An As_{Se} center in monoclinic ZnBe2Se3 (space group Cc) was studied in an ML model of the study of a defect (r2SCAN, against HSE06's band edges, with one trapped carrier's self-interaction removed) (remark: further charges may be stable), where its defect's formation energy in mid-gap, under the growth that favours it equals 0.3 eV.
a Fmmm Cs2P3(111)/Cmcm Zr3AlN(001) stack was studied in ML-r2SCAN+rVV10 (remark: this method failed a lab check), where its work of separation equals 1.2 J/m².
Within ML-r2SCAN with HSE06 band edges, PtSi on 4H-SiC(000-1) (remark: this method failed a lab check) is found to have an electron barrier of 1.4 eV.
ML h-BN on a Fe(110) electrode was studied in ML-r2SCAN+rVV10 with HSE06 band edges (remark: this method failed a lab check), where its electron barrier equals 2.2 eV.
rhombohedral Bi3InS6 (space group R3m) was studied in ML-r2SCAN, where its static dielectric constant equals 49.
CsHfRhSi2 (space group I-4m2) was studied in ML-r2SCAN, where its shear modulus equals 24 GPa.
Within ML-HSE06, the (1 0 0) surface of monoclinic Na3RhF6 (space group C2/m) (from the bulk band edges) is found to have an ionization energy of 6.6 eV.
Within ML-r2SCAN, a-Te0.44Se0.37Ni0.11Al0.08 (remark: a learned potential made the glass) is found to have a static dielectric constant of 22.